Estimated by a model fitted to DFT

{"compound": "4H-SiC", "system": "complex of the V_C defect and the Li-on-C substitution at nearest-neighbour separation", "method": "ML-predicted HSE06", "binding energy of the +3 complex [eV]": 1.16}
{"compound": "α-quartz SiO2", "system": "1NN complex of Ba occupying one Si site with C occupying one Si site", "method": "ML-predicted HSE06", "pair binding energy for a Fermi level at the valence band's top [eV]": 1.38}
{"compound": "rutile GeO2", "system": "Si-on-Ge substitution adjacent to Ag substituting for Ge", "method": "ML-estimated HSE06", "binding energy (positive if they attract) (Ag_Ge(0) + Si_Ge(0) → Ag_Ge–Si_Ge(0)) [eV]": 0.38}
{"compound": "zinc-blende ZnTe", "system": "Ga interstitial, q = -1", "method": "ML-HSE06", "long-range migration barrier [eV]": 0.84}
{"compound": "baddeleyite-type HfO2", "system": "vacancy of Hf next to interstitial N", "method": "ML-predicted HSE06", "binding energy (positive if they attract) (v_Hf(0) + N_i(+3) → v_Hf–N_i(+3)) [eV]": 3.47}
{"compound": "SiGe, ordered as zinc blende (the real alloy is random)", "system": "In_Ge-Mn_Ge pair", "method": "ML-estimated HSE06", "binding energy (positive if they attract) (In_Ge(-1) + Mn_Ge(+1) → In_Ge–Mn_Ge(0)) [eV]": 0.4}
{"compound": "diamond", "system": "Be_C substitution next to substitutional zinc on the carbon sublattice", "method": "ML-estimated HSE06", "binding energy (positive if they attract) (Be_C(0) + Zn_C(+1) → Be_C–Zn_C(+1)) [eV]": 5.22}
{"compound": "crystalline InGaZnO4, with Ga and Zn ordered in rows", "system": "Mn on Ga's site next to Zn on Ga's site", "method": "ML-predicted HSE06", "binding energy (positive if they attract) (Fermi level at the valence band's top) [eV]": 0.27}
{"compound": "ZnSe", "space_group": "F-43m", "system": "C migration by the interstitial mechanism, zinc-blende, charge +4", "method": "estimated r2SCAN", "activation energy for migration [eV]": 1.54}
{"compound": "β-Si3N4", "system": "complex of Nb substituting for Si and Ge substituting for Si at nearest-neighbour separation", "method": "ML-HSE06", "remark": "shallow levels aren't counted", "thermodynamic -2/-3 level above the valence band [eV]": 5.32}
{"compound": "β-Ga2O3", "system": "complex of substitutional S on the O sublattice and interstitial Ni", "method": "surrogate HSE06", "binding energy (attraction positive) for S_O(+4) + Ni_i(+2) → S_O–Ni_i(+6) [eV]": -1.93}
{"compound": "CaF2", "system": "+1 state of Cr(i), fluorite-type", "method": "estimated HSE06", "rate-limiting migration barrier [eV]": 1.97}